# Predictions of a model fitted to DFT (not calculations)

Compound, Method, Remark, Young's modulus E [GPa]
a-Ta0.51Ge0.15S0.34, ML-r2SCAN+rVV10, a learned potential made the glass, 115
a-Nb0.1As0.37Sb0.23Se0.3, ML-r2SCAN+rVV10, a learned potential made the glass, 28.7
a-Hf0.54Zr0.34Si0.12O2, ML-r2SCAN+rVV10, a learned potential made the glass, 135
"a-SiAlOxNy (Si:Al = 64:36, O:N = 46:54)", ML-r2SCAN+rVV10, a learned potential made the glass, 184
"a-HfZrOxNy (Hf:Zr = 79:21, O:N = 57:43)", ML-r2SCAN+rVV10, a learned potential made the glass, 162
a-H0.6Y0.4 (density 1.927 g/cm³), ML-r2SCAN+rVV10, a learned potential made the glass, 71
amorphous Zr48Ta46B6, ML-r2SCAN, a learned potential made the glass; the modulus is about 15% above a fully relaxed glass's, 90
a-Ta0.08Mo0.06Si0.77O0.09 (density 2.493 g/cm³), ML-r2SCAN+rVV10, a learned potential made the glass, 129
a-Te0.4Ga0.3As0.2Ge0.1, ML-r2SCAN+rVV10, a learned potential made the glass, 34.9
a-B0.38Si0.34Ta0.28O1.95, ML-r2SCAN+rVV10, a learned potential made the glass, 55
a-Nb0.52Sc0.48O2.02, ML-r2SCAN+rVV10, a learned potential made the glass, 103
amorphous Nb80Ba15Ta5 oxide, ML-r2SCAN+rVV10, a learned potential made the glass, 61